Estimates, from a fitted model

# ML-estimated band gap [eV]; ML-estimated characteristic Debye temperature [K]; ML-estimated point of fusion [K]
Ba₂SbPSe₅ = 1.7 179 1119
Tb(AgSe)₃ = 1.1 183 1270
RbEuTi₂O₆ = 2.8 469 1789
Ba₁.₈HfCd₀.₂Te₂S₂ = 1.1 201 1609
RbDy₂CuS₃Se = 1.9 254 1541
As₀.₀₂P₀.₉₈ = 0.46 302 836
Tl₂Al₂SeS₃ = 2.5 185 1114
Li₀.₉₅Zn₀.₀₅Ge₁.₉Al₀.₁N₃ = 3.9 639 1598
CdGeSbP = 0.9 250 842
monoclinic Rb₂SiSe₃ (C2/m) = 2.7 144 904
Cs₅Cu₃SnCl₁₅ = 1.9 143 701
Cs₂AgBi₀.₈₁Sb₀.₁₉Br₆ = 2.1 137 817
H₆PtN₆O₂₀ = 3.2 261 369
ErCl₀.₁₈Br₂.₈₂ = 5.0 142 1115
Cd₁.₀₀₂Te₀.₉₇Sb₀.₀₂₆₃P₀.₀₀₁₇ = 1.4 159 1251
RbSn4V3O12 = 1.8 384 1604
K2In3Cu0.8Tl0.2Se6 = 1.7 174 1017
La1.85Nd0.15Te4O11 = 3.9 275 1275
LiGa2AgO4 = 3.0 402 1516
Ho₂SnS₅ = 1.5 299 1642
SrAs = 0.71 252 1628
tetragonal InS₂ (P4₂/mnm) = 2.0 256 1143
InS₀.₉Se₀.₁ = 1.8 208 1088
KDyGeS₄ = 3.1 227 1285